Surrogate-model predictions

| Crystal | Theory | Remark | Work of separation [J/m²] |
|---|---|---|---|
| Pb2O3(10-1) [P21/c]/NaCl(100) [Fm-3m] interface | ML-estimated r²SCAN+rVV10 | - | 0.38 |
| VN(100) [Fm-3m]/SmRh(100) [Pm-3m] interface | ML-estimated r²SCAN+rVV10 | - | 2.81 |
| Fm-3m Pt(100) on I41md TaAs(103) | ML-estimated r²SCAN+rVV10 | - | 3.63 |
| Fm-3m Ag(111) on Pm-3m PaIr3(100) | ML-estimated r²SCAN+rVV10 | - | 2.83 |
| TaIr3(100) [Pm-3m]/NiSi2(111) [Fm-3m] interface | ML-estimated r²SCAN+rVV10 | - | 4.56 |
| Mo2B(211) [I4/mcm]/FeRh(100) [Pm-3m] interface | ML-estimated r²SCAN+rVV10 | - | 4.69 |
| PtCoO2(0001) [R-3m]/InSe(0001) [P63/mmc] interface | ML-estimated r²SCAN+rVV10 | this method failed a lab check: work of separation | 1.74 |
| Cr5B3(112) [I4/mcm]/Cu3PSe4(010) [Pmn21] interface | ML-estimated r²SCAN+rVV10 | this method failed a lab check: work of separation | 3.04 |
| Pb(100) [Fm-3m]/LaPd3(110) [Pm-3m] interface | ML-estimated r²SCAN+rVV10 | - | 2.36 |
| P63/mmc Dy(0001) on I41md NbP(101) | ML-estimated r²SCAN+rVV10 | - | 3.96 |
| Cmcm NbB(001) on R-3c GaF3(0001) | ML-estimated r²SCAN+rVV10 | this method failed a lab check: work of separation | 2.5 |
| Nb21S8(110) [I4/m]/Mg(10-10) [P63/mmc] interface | ML-estimated r²SCAN+rVV10 | - | 2.5 |
| I-4 Cu2ZnSnS4(100) on Fm-3m RbCl(100) | ML-estimated r²SCAN+rVV10 | - | 0.14 |
| Nb2AlC(0001) [P63/mmc]/CaS(100) [Fm-3m] interface | ML-estimated r²SCAN+rVV10 | this method failed a lab check: work of separation | 1.4 |
| ThCl4(001) [I41/amd]/Cs2HgO2(001) [I4/mmm] interface | ML-estimated r²SCAN+rVV10 | - | 0.27 |
| RbLaO2(10-14) [R-3m]/Cu2ZnSnS4(001) [I-4] interface | ML-estimated r²SCAN+rVV10 | - | 1.15 |
| YB2(10-11) [P6/mmm]/NbAs(101) [I41md] interface | ML-estimated r²SCAN+rVV10 | - | 2.23 |
| Ho2O2Se(0001) [P-3m1]/Ag3PS4(010) [Pmn21] interface | ML-estimated r²SCAN+rVV10 | - | 0.57 |
| interface between Cd(0001) and K-terminated KMgF3(001) | ML-estimated r²SCAN+rVV10 | this method failed a lab check: a work of adhesion's change between two substrates | 0.25 |
| Co(10-10) [P63/mmc]/Tc(0001) [P63/mmc] interface | ML-estimated r²SCAN+rVV10 | - | 4.71 |
| MoO2(100) [P21/c]/LaGaO3(110) [Pnma] interface | ML-estimated r²SCAN+rVV10 | this method failed a lab check: work of separation | 1.78 |
| Ir3Si4(100) [Pnma]/CaNb2O4(010) [Pbcm] interface | ML-estimated r²SCAN+rVV10 | this method failed a lab check: work of separation | 1.48 |
| Be(0001) [P63/mmc]/ScRh3(100) [Pm-3m] interface | ML-estimated r²SCAN+rVV10 | - | 4.95 |
| YH2(110) [Fm-3m]/CsF(110) [Fm-3m] interface | ML-estimated r²SCAN+rVV10 | this method failed a lab check: work of separation | 1 |